Surrogate-model predictions for possibly hypothetical materials (not simulated directly)

ML-r2SCAN gives a-Al₂O₃ covered by Ru₃Pd (remark: a learned potential made the glass) a work per unit area to separate the interface without relaxation of 1.29 J m-2.
ML-r2SCAN gives a-Al₂O₃ covered by largely disordered HfY, interfacial oxygen 4.5 nm⁻² (remark: a learned potential made the glass) a work per unit area to separate the interface without relaxation of 3.70 J m-2.
ML-r2SCAN predicts that crystalline Mo3AlC4 on amorphous HfO2 (remark: a learned potential made the glass) has a work per unit area to separate the interface without relaxation of 1.96 J m-2.
ML-r2SCAN gives a-SiO₂ covered by BeHf (remark: a learned potential made the glass) a work per unit area to separate the interface without relaxation of 3.09 J m-2.
ML-r2SCAN gives a-HfO₂ covered by crystalline Nb₃InN₄ (remark: a learned potential made the glass) a work per unit area to separate the interface without relaxation of 1.51 J m-2.
ML-r2SCAN predicts that a-Al₂O₃ covered by NiNb (remark: a learned potential made the glass) has a work per unit area to separate the interface without relaxation of 2.23 J m-2.
ML-r2SCAN predicts that a-ZrO₂ covered by crystalline RuW (remark: a learned potential made the glass) has a work per unit area to separate the interface without relaxation of 2.91 J m-2.
ML-r2SCAN predicts that a-HfSiO₄ covered by Ru₃W (remark: a learned potential made the glass) has a work per unit area to separate the interface without relaxation of 1.22 J m-2.